Estimated by a model fitted to DFT

formula	theory	remark	work of interfacial separation [J/m^2]
PtSb(10-10)/K<sub>3</sub>Bi(10-10)	surrogate r²SCAN+rVV10	this method failed a lab check: work of separation	0.75